Surrogate-model predictions

zinc-blende GaAs, nearest-neighbour configuration of the Ga vacancy and Na on the Ga sublattice by estimated HSE06 → binding energy of the complex formed via Na_Ga(-2) + v_Ga(-1) → Na_Ga–v_Ga(-3) 0.15 eV
bixbyite In2O3, P on In's site next to a vacancy of In by ML-predicted HSE06 → binding energy (attraction positive) for P_In(+2) + v_In(+1) → P_In–v_In(+3) 0.88 eV